These notes report only estimates from a machine-learned model of what the named methods would give, not calculations or measurements. Some random noise has been added.

The ML-estimated HSE06 number for the neutral-state binding energy of substitutional Bi on the Si site next to the Pt_i defect in Si is 0.4 eV.
If you need the pairwise binding energy for the nearest-neighbour pair of the Al interstitial and Cr on a host lattice site in germanium (remark: all defects neutral), ML-estimated HSE06 gives 2.4 eV.
Note on substitutional Ta paired with Nb substituting for Si at nearest-neighbour distance in Si (Fd-3m): neutral-pair binding energy with ML-estimated HSE06 is 2.5 eV.
For the Sc_Ge substitutional defect and the V_Ge defect in adjacent positions in the SiGe, ordered as zinc blende (the real alloy is random) lattice, we find the ML-estimated HSE06 binding energy (separated minus paired, all defects neutral) to be 3.4 eV.
Q: What is the ML-estimated HSE06 neutral-state binding energy for substitutional Ga on the Si site as a nearest neighbour of Sc at an interstitial site in silicon? A: about 2.1 eV.
Within the ML-estimated HSE06 approximation, the trapping energy (energy released when the neutral cluster binds one more neutral interstitial) for the defect in Ge (Fd-3m) made by adding the Li interstitial to the TeV cluster takes the value 1.90 eV.
In ML-estimated HSE06, the vacancy-dopant cluster binding energy (amount by which the neutral cluster lies below all its isolated neutral parts) associated with a vacant site bordered by one Be and two As in substitutional positions in germanium is 3.97 eV.
The ML-estimated HSE06 pair binding energy (neutral charge states, negative if unbound) for a defect pair in Si (Fd-3m) with W at an interstitial site next to the N_i defect is 1.3 eV.
The ML-estimated HSE06 prediction for the neutral-pair binding energy (positive when the pair is more stable than its separate neutral parts) of SiGe, ordered as zinc blende (the real alloy is random) containing In on the Ge sublattice and Ga at a site normally held by Si as nearest neighbours is 0.1 eV.
Question: For the Nb_i defect trapped by a single AlV defect in Si, what is the trapping energy (energy released when the neutral cluster binds one more neutral interstitial) in ML-estimated HSE06? Answer: about 2.27 eV.
If ML-estimated HSE06 is used for a defect pair in SiGe with the Ge monovacancy next to Y substituting for Si, the resulting pair binding energy (neutral charge states, negative if unbound) is about 2.96 eV.
Result for one Mo atom in an interstitial position with a substitutional Pt atom as its nearest neighbour in germanium, ML-estimated HSE06 level, neutral complex binding energy: about 1.79 eV.
We report the ML-estimated HSE06 pairing energy (isolated neutral defects minus neutral pair, positive if bound) for the 1NN complex of the Li interstitial with an interstitial Li atom in germanium as 0.7 eV.
Within ML-estimated HSE06, the stepwise interstitial binding energy for the B interstitial attached to a single B3V defect in silicon (remark: all defects neutral) comes to 4.9 eV.
The interstitial binding energy (relative to the existing neutral cluster and a distant neutral interstitial, positive if bound) for the complex formed when a single vanadium interstitial joins a cluster of three Se substituted next to a vacancy in silicon, according to ML-estimated HSE06, is 0.9 eV.
